Surrogate-model predictions for materials that may not exist (not first-principles results)

formula, space group, case, functional, remark, result
Cs₂MgTl₂CdTe₄, P1̄, -, ML-r2SCAN+rVV10, -, electron band mass 0.6 m0
(GeO₂)₀.₉₁₉(In₂O₃)₀.₀₈₁ glass, -, -, ML-r2SCAN+rVV10, a learned potential made the glass, E_form -1.7 eV atom⁻¹
TlCaBr2Cl, Cmcm, -, ML-HSE06, -, estimated E_gap 4.6 eV
Li₃N, P6₃/mmc, -, ML-r²SCAN, -, formation energy from the elements -0.5 eV atom⁻¹
Y₈C₅, R3̄m, -, "ML-r2SCAN, from the Fermi surface", -, mean plasma frequency 1.3 eV
(312̄) Sc₂Mn₄Zn₃C₃ surface, C2/c, -, ML-r²SCAN, -, workfunction 3.9 eV
(001) K₃Rb₁₂Na₃Hf₃Si₄O₂₄ surface, I4/m, -, ML-r²SCAN, -, ionization potential 3.0 eV
LaPd2Zn, R-3m, -, ML-r²SCAN, -, modulus of rigidity 30 GPa
BaMn₂Sb₂, P3̄m1, "one manganese and one barium atom with their lattice sites swapped, charge: 0", ML-r2SCAN+rVV10, -, E_f (close antisite pair) 3.5 eV
ZnGa₂S₄, I4̄, substitutional hydrogen on the sulfur site, ML-HSE06, further charges may be stable, acceptor ionization energy (0/−1) 2.4 eV
Sr4Zr3O10, P2/m, -, ML-r2SCAN and PBEsol, -, static dielectric constant κ 40
Y₀.₈₆Zr₀.₀₈Mg₀.₀₆O₀.₉₅₄N₀.₃₇₁ glass, -, -, ML-r2SCAN with HSE06's shift, a learned potential made the glass; this method failed a lab check, estimated optical band gap (Tauc) 3.3 eV